# Predictions of a model fitted to DFT for materials that may not exist

crystal	symmetry	theory	result
orthorhombic AgN3O8	Cmcm, orthorhombic	ML-r²SCAN	high-frequency dielectric constant ε∞ 2.83
cubic Ca3FeO4 (calcium iron oxide)	Pm-3m, cubic	ML-HSE06, on the structure from r2SCAN+U	high-frequency dielectric constant ε∞ 3.89
triclinic BaCu(SO4)2	P-1, triclinic	ML-HSE06, on the structure from r2SCANh	high-frequency dielectric constant (HSE06) 2.75
Zn3Al5W4O11N5	P3m1	ML-r²SCAN	electronic contribution to the dielectric constant from r2SCAN 5.59